Rough figures, taken from calculations and perturbed at random

## ordered Hf₀.₅Zr₀.₅O₂ [Pc], carbon–yttrium complex (C_{O}–Y_{Zr}), ordered alloy structure
approximate HSE06 results
remark: the host may rearrange around C_O–Y_Zr(+3)
transition level above valence band (+3/+2): 2.77 eV

## beta-gallium sesquioxide, carbon–lithium complex (C_{O}–Liᵢ)
approximate HSE06 results
binding energy (positive if they attract) (between neutral defects): 1.06 eV

## wurtzite gallium mononitride, phosphorus–scandium complex (P_{N}–Sc_{Ga})
approximate HSE06 results
remark: P_N–Sc_Ga(+6) can rearrange into a lower defect; P_N–Sc_Ga(+6) may not be converged
transition level above valence band (+6/+1): -0.07 eV

## sapphire (aluminum(III) oxide), yttrium–zirconium complex (Y_{Al}–Zr_{Al})
approximate HSE06 results
binding energy (positive if they attract) (Y_Al(0) + Zr_Al(+1) → Y_Al–Zr_Al(+1)): -0.1 eV

## 3C-SiC [F-43m], O on C's site next to a vacancy of C
approximate HSE06 results
transition level below conduction band (+1/0): 0.5 eV

## diamond cubic Si [Fd-3m], Sn on Si's site next to Zn on Si's site
approximate HSE06 results
binding energy (positive if they attract) (Sn_Si(0) + Zn_Si(0) → Sn_Si–Zn_Si(0)): 0.71 eV

## monoclinic HfO2 [P21/c], Al on Hf's site next to Lu on Hf's site
approximate HSE06 results
remark: the host may rearrange around Al_Hf–Lu_Hf(+1); a lower state of Al_Hf–Lu_Hf(+1) may be missing; the host may rearrange around Al_Hf–Lu_Hf(0)
transition level above valence band (+1/0): 1.13 eV